(010) Ru3Pd5 surface in Cmmm by an ML model of the study of adsorption in HSE06+D4 (starting from r2SCAN+rVV10's structures) -> adsorption energy of sulfur from HSE06 with the D4 dispersion correction -1.87 eV
film of Cu3Al(001) on Bi2Te2Se(0001) by ML-r2SCAN+rVV10 with HSE06 band edges (remark: this method failed a lab check) -> electron injection barrier -0.77 eV
silver thioarsenate in Pmn2_1, O_As by ML-r2SCAN with HSE06 band edges (remark: further charges may be stable) -> trap level Et − Ev (0/−1) 1.04 eV
two-layer Nb3SBr7 slab by ML-r2SCAN+rVV10 (remark: this method failed a lab check) -> interfacial work of separation 0.248 J/m^2